rhombohedral TlBiHf2B4O12 (R-3)
functional: ML-DFT-r2SCAN
mean electron mass: 1.25 electron masses

Cr2Se2BrF (Pmm2)
functional: ML-r2SCAN+rVV10
mean electron mass: 0.54 electron masses

LiTc2Ag3F12 (P21)
functional: ML-r2SCAN+rVV10
mean electron mass: 14.8 electron masses

SrMgSi2O6 (Pmn21)
functional: ML-DFT-r2SCAN
mean electron mass: 0.47 electron masses

Pd2(TeO3)3·6H2O (P-62c)
functional: ML-r2SCAN+rVV10
mean electron mass: 3.6 electron masses

tetragonal AgSrTeF (P4/nmm)
functional: ML-DFT-r2SCAN
mean electron mass: 0.266 electron masses

rhombohedral Ba4Te3S (R-3m)
functional: ML-r2SCAN+rVV10
mean electron mass: 0.42 electron masses

Rb2NaScBr6 (P21/c)
functional: ML-r2SCAN+rVV10
mean electron mass: 10.4 electron masses